Surrogate-model predictions

Crystal, Space group, System, Method, Binding energy for E_F pinned at the valence band's top [eV]
quartz (SiO2), P3221, complex of lithium substituting for silicon and phosphorus on the silicon site, ML-HSE06, 0.08